Surrogate-model predictions

an orthorhombic CrB(010)/SnSe(010) (Cmcm) junction was studied in ML-estimated r²SCAN+rVV10 (remark: this method failed a lab check: work of separation), where its work of separation equals 2.1 J/m².
a tetragonal TiAl3(001)/stannite Ag2ZnSnS4(001) junction was studied in ML-estimated r²SCAN+rVV10 (remark: this method failed a lab check: work of separation), where its work of separation equals 1.88 J/m².
a cubic CoSi2(110)/orthorhombic LaGaO3(100) junction was studied in ML-estimated r²SCAN+rVV10 (remark: this method failed a lab check: work of separation), where its work of separation equals 1.8 J/m².
Within ML-estimated r²SCAN+rVV10, P63/mmc Dy(0001) on Fd-3m TiW(110) [bcc (110)] is found to have a work of separation of 3.16 J/m².
a cubic SrHg(111)/rhombohedral Sb2Te2Se(0001) junction was studied in ML-estimated r²SCAN+rVV10 (remark: this method failed a lab check: work of separation), where its work of separation equals 0.86 J/m².
Within ML-estimated r²SCAN+rVV10, a Mn5Si3-type Y5Si3(10-10)/orthorhombic FeAl6(100) junction is found to have a work of separation of 2.7 J/m².
a tetragonal YSi2(001)/tetragonal Nb5Te4(110) junction was studied in ML-estimated r²SCAN+rVV10, where its work of separation equals 0.99 J/m².
Within ML-estimated r²SCAN+rVV10, a rhombohedral PdCoO2(01-12)/orthorhombic Sr2Nb2O7(010) junction (remark: this method failed a lab check: work of separation) is found to have a work of separation of 0.8 J/m².
Within ML-estimated r²SCAN+rVV10, a monoclinic TaSb2(001)/hexagonal Mg(0001) junction is found to have a work of separation of 1.78 J/m².
Within ML-estimated r²SCAN+rVV10, an orthorhombic Zr2Se(010)/A15 Nb3Au(111) junction is found to have a work of separation of 3.33 J/m².
a L12 CuAu3(110)/orthorhombic Sb2Se3(100) junction was studied in ML-estimated r²SCAN+rVV10 (remark: this method failed a lab check: work of separation), where its work of separation equals 0.97 J/m².
Within ML-estimated r²SCAN+rVV10, Im-3m W(110) on Pmmm KAuO2(011) (remark: this method failed a lab check: work of separation) is found to have a work of separation of 3.63 J/m².
a D03 Fe3Si(110)/Td-WTe2(001) junction was studied in ML-estimated r²SCAN+rVV10, where its work of separation equals 1.05 J/m².
Within ML-estimated r²SCAN+rVV10, P6/mmm ScB2(0001) on Pm-3m SrTl(110) is found to have a work of separation of 2.75 J/m².
Fm-3m YH2(111) on P-3m1 BaMg2Sb2(0001) was studied in ML-estimated r²SCAN+rVV10 (remark: this method failed a lab check: work of separation), where its work of separation equals 0.9 J/m².
a cubic LaPt2(110)/cubic Cu3Au(100) junction was studied in ML-estimated r²SCAN+rVV10, where its work of separation equals 2.92 J/m².